# ML estimates

ML-HSE gives the (11-26) surface of SrCoO2 in R-3m (from the bulk band edges) an ionization energy of 4.17 eV.
ML-r²SCAN predicts that the orthorhombic CsLaGe (101) surface in Pnma has an ionization energy of 1.99 eV.
ML-r²SCAN predicts that the amorphous SiO2/HfO2 interface modified by an oxide layer of 75 at.% La and 25 at.% Sm on a cation basis (remark: a learned potential made the glass; this method failed a lab check; the HfO2 is largely crystalline) has a threshold voltage shift of -0.613 V.
ML-r²SCAN gives the triclinic Th4TiSn4MoN14 (001) surface in P1 a surface formation energy of 1.32 J/m^2.
ML-r2SCAN, quasi-harmonic to first order gives orthorhombic ZnInCrSe4 in Imma a r²SCAN orientation-averaged coefficient of linear thermal expansion at 300 K of 9.6 ppm/°C.
ML-r²SCAN predicts that the (110) surface of AgCrO4 in P21/c (from the bulk band edges) has an ionization energy of 7.61 eV.
ML-r2SCANh predicts that monoclinic Cs4Hg3Cd3Te6S2 in C2 has a predicted energy gap of 2.22 eV.
ML-r²SCAN predicts that PtSi in contact with a-SiO2 (remark: a learned potential made the glass) has an ideal work of separation with unrelaxed surfaces of 0.57 J/m^2.
ML-r2SCAN+rVV10 predicts that bilayer Cu3Se2O6Cl2 (remark: this method failed a lab check) has a work of separation of 0.270 J/m^2.
ML-r2SCAN+U gives trigonal SrWSbO6 in P-31c (at 300 K) a lattice thermal conductivity without isotope scattering of 2.98 W/(m·K).
ML-r2SCAN+U predicts that CrWF6 in P21/m (remark: without LO-TO splitting) has a highest Γ-point phonon frequency of 644 1/cm.
ML-r2SCAN+rVV10 gives Li (110) in contact with HfSiO4 (100) (zircon type) (remark: this method failed a lab check) a work of separation of 1.09 J/m^2.